Machine-learned estimates follow: all values approximate what the named method would give, and none is a calculation or measurement. Some random noise has been added.

The surrogate DFT (r2SCAN) functional places the best-site segregation energy for one Te atom in place of a host Si atom in the interfacial region of Sc3In (relaxed from COD 2310365)/Si(110) (remark: an idealized interface) at -2.43 eV.
In this work, the segregation energy per dopant atom for substitutional Te at the BaSi/Ge(111) interface (remark: an idealized interface) at the surrogate DFT (r2SCAN) level is -3.4 eV.
For the minimum segregation energy (interface minus semiconductor interior, at the most favourable site) for one Ti atom in an interstitial position at the interface of LaGa2 on Si(100) (remark: an idealized interface), the surrogate DFT (r2SCAN) value is -1.47 eV.
Within the surrogate DFT (r2SCAN) approximation, the segregation energy (negative when the best interface site is more stable than a site inside the semiconductor) for the La2Ni3/Ge(110) interface with a single Co interstitial (remark: an idealized interface) takes the value -2.26 eV.
Next is a single Ni interstitial at the plane of contact between Pt3Sn and Si(100) (remark: an idealized interface), where surrogate DFT (r2SCAN) puts the segregation energy per dopant atom at -1.8 eV.
